# Estimates from a network trained on simulations for possibly hypothetical materials (not simulated directly)

We ran an ML model of the study of adsorption in HSE06+D4 (starting from r²SCAN's structures) on the (061) surface of SrGe4SiN3 (space group Cmcm) and found that its adsorption energy E_ads of H2O calculated using HSE06 with the D4 dispersion correction is -1.09 eV. When the (100) cubic YCu2In surface (space group I-43m) is calculated with ML-RPBE, the DFT-RPBE adsorption energy E_ads of H is -0.50 eV. When the (20-21) hexagonal Ti6FeGa2 surface (space group P-62m) is calculated with ML-RPBE, the DFT-RPBE adsorption energy E_ads of C is 0.58 eV. We ran ML-RPBE on the (40-1) surface of NdAl2Sn2 (space group C2/m) and found that its DFT-RPBE adsorption energy E_ads of O is -1.46 eV.